Surrogate-model predictions

Si2N2O (Cmc21), Mg on Si's site next to a vacancy of O by ML-estimated HSE06 hybrid DFT (remark: shallow levels aren't counted) => transition level ε(2+/+) measured down from the CBM 6.38 eV
monoclinic ZrO2, W_Zr-Mn_Zr pair by ML-estimated HSE06 hybrid DFT (remark: shallow levels aren't counted) => transition level ε(4+/3+) measured from the VBM 0.22 eV
cubic InP (F-43m, No. 216), diffusion of interstitial zirconium, zinc-blende, charge state +2 by ML-estimated r2SCAN meta-GGA => migration barrier 1.45 eV
tetragonal TiO2 (I41/amd, No. 141), vacancy-mediated tellurium diffusion on the oxygen sublattice, anatase, charge state +2 by ML-predicted r2SCAN meta-GGA => migration barrier 2.44 eV